Rough figures, taken from calculations and perturbed at random.

The approximate HSE number for the (2-/-) CTL above the VBM of a pair made of a Pt substitutional and the H interstitial in diamond cubic elemental silicon (Fd-3m) (remark: at or just beyond a band edge in HSE06) is about 1.63 eV.
For a Σ5(210) rhodium grain boundary with oxygen occupying interstitial position 1, the segregation energy per defect expected from approximate r2SCAN (VASP, on a learned potential's structure, cutoff ev: 450, mesh ang: 32, semicore: True) is about -1.43 eV.
Within the approximate r²SCAN approximation, the metastable (0/+) CTL above the VBM for F on O's site next to interstitial H in cubic Sc2O3 (Ia-3) takes the value 0.7 eV.
Method: approximate r²SCAN; property: grain boundary segregation energy for the lowest-energy site; structure: a solid solution of chlorine in copper at a temperature of 650 K; value: -1.48 eV.
[approximate r²SCAN] The bulk-to-interface segregation energy ΔE_seg (Al0.25Ga0.75N bulk reference) for interfacial N-site As in the Al0.25Ga0.75N/GaN(0001) heterostructure (0.71×10¹⁴ atoms/cm²) is about -0.32 eV.
Approximate PBE0 predicts the (4+/6+) CTL above the VBM for a pair made of Mg replacing Hf and S replacing O in baddeleyite-type hafnium(IV) oxide (remark: Mg_Hf–S_O(+6) may not be converged; Mg_Hf–S_O(+4) may not be converged) to be about 1.34 eV.
Entry for Pd migration by the vacancy mechanism in Ti (P63/mmc, hcp, on Ti's site, paired with a vacancy of Ti): approximate r²SCAN vacancy–solute binding energy (positive values indicate attraction) = about 0.07 eV.
The complex binding energy (neutral defects, energy released on pairing) that approximate HSE assigns to a pair made of Hf replacing Al and Hf replacing Al in rhombohedral perovskite lanthanum aluminium oxide (remark: the host may rearrange around Hf_Al–Hf_Al(0)) is 0.50 eV.
We consider a pair made of Mg replacing Ga and Si replacing Ga in beta-gallium sesquioxide, for which the approximate r²SCAN complex binding energy (Mg_Ga^0 + Si_Ga^+ -> (Mg_Ga–Si_Ga)^+, energy released on pairing) is about 0.2 eV.
Approximate HSE06 (Ansatz, unrelaxed, k points: 2) puts the electron injection barrier shift for As substituting for Ge in the film of an amorphous Ti0.50(Si,Ge)0.50 contact on Si0.5Ge0.5 (site 3, 1 Ti and 3 Ge neighbors, sample 11) at -0.16 eV.
For a pair made of Ga replacing Zr and N replacing O in monoclinic zirconium(IV) oxide (P21/c), approximate HSE gives the metastable (+/2+) CTL above the VBM as about 2.87 eV.
The short answer is that the approximate HSE06+SOC conduction band offset of the second layer with respect to the first layer for the Al0.25Ga0.75Sb/AlSb interface grown on Al0.3125Ga0.6875Sb(110) is 0.03 eV.
The approximate r2SCAN+rVV10 value of the work of separation W_sep for the Fm-3m RbH(100)/F-43m BAs(100) interface is about 0.65 J m-2.
Approximate HSE puts the metastable (0/+) CTL above the VBM for Ti on Si's site next to interstitial H in 4H-SiC (P63mc) at about 2.3 eV.
When a BN/MoTeS heterobilayer (remark: this method failed a lab check: barrier for holes) is treated with approximate r2SCAN+rVV10 with HSE06 band edges, the valence band offset of the bottom layer with respect to the top layer is about 0.20 eV.
Question: For a solid solution of boron in iridium at a temperature of 650 K, what is the ΔG_seg (bulk → GB) in approximate r²SCAN? Answer: about -1.9 eV.
[approximate r2SCAN+rVV10 with HSE06 band edges] The valence band offset of the film with respect to the substrate for the Fd-3m Ge(100)/Fd-3m ZnGa2O4(100) interface is about 3.0 eV.
The valence band offset of the first layer with respect to the second layer that approximate HSE06+SOC assigns to Al0.4375Ga0.5625As0.3125P0.6875/AlP on GaP(001) is 0.5 eV.
